Compound; Symmetry; Functional; Reflectivity for light of wavelength 650 nm [%]
Nb₂Ni₃Zn; #123; ML-DFT (r2SCAN); 60.0
Pt₃Rh₃Ti₂; #47; ML-DFT (r2SCAN); 63.8
InScY₂; #99; ML-DFT (r2SCAN); 52.9
MoP₃Sr; #63; ML-DFT (r2SCAN); 42.9
AlCo₂La₂Mg₃; #8; ML-DFT (r2SCAN); 56.2
Cu₂GaSn₅; #139; ML-DFT (r2SCAN); 82.6
Ac₅Al₂N₃; #166; ML-DFT (r2SCAN); 43.8
La5Y5Te4Mo4; Cmce; ML-r2SCAN+rVV10; 49.9
Ga₃LaMg; #119; ML-DFT (r2SCAN); 56.3
In₂YZr; #99; ML-DFT (r2SCAN); 51.6
Ba₂LiMg₆Rh; #225; ML-DFT (r2SCAN); 45.5
Mg4Al4CrRh2W4; P4mm; ML-DFT (r2SCAN); 53.8
Tb2ScZnAg3Ge2; I4mm; ML-DFT (r2SCAN); 51.2
Ag₁₅Al₂₀Mg₂Zn₃; #156; ML-DFT (r2SCAN); 72.6
CuIn₃Mg₃; #12; ML-DFT (r2SCAN); 76.5
Co₂Ge₂Mo₁₀W₃Zn₃; #156; ML-DFT (r2SCAN); 59.4